Machine-learning estimates, not calculations

rhombohedral KHoS2(10-14) covered by cubic lead sulfide (100) by ML-estimated r2SCAN+rVV10 → separation work 0.89 J/m²
monoclinic zinc tungstate (010) covered by cubic calcium selenide (100) by ML-estimated r2SCAN+rVV10 → separation work 0.52 J/m²
P6/mmm ZrB2(0001) on P63/mmc BN(0001) by ML-estimated r2SCAN+rVV10 (remark: this method failed a lab check: work of separation) → separation work 0.69 J/m²
α-ThSiO4(110) covered by wurtz-stannite Cu2HgSiS4(110) by ML-estimated r2SCAN+rVV10 → separation work 0.63 J/m²
orthorhombic CaAg(010) covered by tetragonal NbPd3(112) by ML-estimated r2SCAN+rVV10 → separation work 2.35 J/m²
Pnma CaTiO3(001) on P3121 GeO2(10-10) by ML-estimated r2SCAN+rVV10 → separation work 2.26 J/m²
orthorhombic scandium digermanide (010) covered by body-centered tetragonal indium(110) by ML-estimated r2SCAN+rVV10 → separation work 1.48 J/m²
hexagonal Nb2AlC(10-10) covered by cubic MgAu(110) by ML-estimated r2SCAN+rVV10 → separation work 2.04 J/m²
rhombohedral LaCuO2(01-12) covered by tetragonal manganese aluminum (001) by ML-estimated r2SCAN+rVV10 (remark: this method failed a lab check: work of separation) → separation work 1.67 J/m²
chalcopyrite CaGeN2(001) covered by tetragonal Cr5B3(101) by ML-estimated r2SCAN+rVV10 (remark: this method failed a lab check: work of separation) → separation work 3.34 J/m²
hexagonal lanthanum fluoride selenide (0001) covered by orthorhombic magnesium tetraboride (100) by ML-estimated r2SCAN+rVV10 → separation work 1.09 J/m²
cubic LaMg(100) covered by orthorhombic ZrPtGe(100) by ML-estimated r2SCAN+rVV10 → separation work 3.21 J/m²
tetragonal Cu2HgSiTe4(001) covered by orthorhombic MgTe2O5(110) by ML-estimated r2SCAN+rVV10 → separation work 0.43 J/m²
fcc silver(111) covered by tetragonal tantalum dioxide (110) by ML-estimated r2SCAN+rVV10 → separation work 0.92 J/m²
B2 TiRe(100) covered by cubic lanthanum(100) by ML-estimated r2SCAN+rVV10 → separation work 3.68 J/m²
tetragonal tellurium dioxide (100) covered by hexagonal Ta2AlC(0001) by ML-estimated r2SCAN+rVV10 (remark: this method failed a lab check: work of separation) → separation work 4.85 J/m²
TiN(001) on HfSi2(111) (C49 structure) by ML-estimated r2SCAN+rVV10 (remark: this method has passed no lab check, and failed one on pairs that react) → ideal work of separation (W_sep) 1.56 J/m²
cerium(111) on a magnesium diboride (10−11) substrate by ML-estimated r2SCAN+rVV10 (remark: this method has passed no lab check, and failed one on pairs that react) → ideal work of separation (W_sep) 2.86 J/m²
Pnnm CaCl2(010) on Pm-3m CsPbBr3(100) by ML-estimated r2SCAN+rVV10 → separation work 0.45 J/m²
trigonal aluminum phosphate (0001) covered by rhombohedral ZnPtF6(01-12) by ML-estimated r2SCAN+rVV10 → separation work 0.95 J/m²
tetragonal molybdenum dioxide (100) covered by orthorhombic Pd3S(001) by ML-estimated r2SCAN+rVV10 → separation work 1.08 J/m²
rutile ruthenium dioxide (100) covered by tetragonal dititanium nitride (110) by ML-estimated r2SCAN+rVV10 → separation work 6.85 J/m²
lead(111) on a molybdenum diboride (01−12) substrate by ML-estimated r2SCAN+rVV10 (remark: this method has passed no lab check, and failed one on pairs that react) → ideal work of separation (W_sep) 1.98 J/m²
Fd-3m YNi2(100) on Fm-3m K2SnCl6(100) by ML-estimated r2SCAN+rVV10 (remark: this method failed a lab check: work of separation) → separation work 2.06 J/m²